Surrogate-model predictions

| Crystal | Symmetry | System | Method | Complex binding energy (Lu<sub>Hf</sub><sup>-</sup> + O<sub>Hf</sub><sup>2-</sup> ⇌ (Lu<sub>Hf</sub>–O<sub>Hf</sub>)<sup>3-</sup>, > 0 is attractive) [eV] |
|---|---|---|---|---|
| HfO<sub>2</sub> | Pca2<sub>1</sub> | Lu-for-Hf substitution neighboring an O antisite on the Hf site | ML-hybrid DFT (HSE06) | 0.25 |